Predictions of a model fitted to DFT for materials that may not exist (not calculations):

ML-r2SCAN+rVV10 with HSE06 band edges predicts that cubic MgO(100)/cubic MgTe2(110) has a valence band discontinuity ΔEv (positive if higher in MgO) of -1.63 eV. ML-r2SCAN+rVV10 with HSE06 band edges predicts that cubic SiGe(110)/monoclinic Ca3WO6(010) has a valence band discontinuity ΔEv (positive if higher in SiGe) of 4.10 eV. ML-r2SCAN+rVV10 with HSE06 band edges predicts that tetragonal BaWO4(101)/cubic ScNiSb(100) has a valence band discontinuity ΔEv (positive if higher in BaWO4) of -5.05 eV. ML-r2SCAN+rVV10 with HSE06 band edges predicts that orthorhombic Ca3GeO(121)/cubic KH(110) has a valence band discontinuity ΔEv (positive if higher in Ca3GeO) of 3.84 eV.